About these data: all values are estimated by a machine-learned model of the named method and are neither calculated nor measured. Some random noise has been added.

With exchange and correlation described by surrogate r2SCAN+rVV10, the separation energy per unit area (after relaxation, impurity kept on the side that minimizes the energy) for rock salt-type BaO(001) covered first with 6.6e14 H atoms per square centimetre and then with Na(110) (remark: this method failed a lab check: a work of adhesion's change between two substrates) is about 0.7 J/m².
The surrogate r2SCAN data give the segregation energy (negative when the best interface site is more stable than a site inside the semiconductor) for Zn occupying one Si site at the junction of amorphous Sn0.6Zn0.4O1.6 and Si(001) (remark: an idealized interface; a learned potential made the glass) as -1.7 eV.
Note that the surrogate r2SCAN+rVV10 impurity-modified work of separation for monoclinic tungsten trioxide-type WO3(001) coated with Au(001), with Cr at an areal density of 12.9 nm^-2 at the boundary (remark: this method failed a lab check: a work of adhesion's change between two substrates) is 1.98 J/m2.
For an empty Ce lattice site in the first coordination shell of the Si-on-Ce substitution in fluorite CeO2, the defect-pair binding energy (all species neutral, positive for attraction) expected from surrogate HSE06 is about 2.4 eV.
